## monoclinic ZrGdO4 [C2/m, no. 12]
ML-r²SCAN+rVV10 shifted to the HSE06 gap results
V-number: 43.0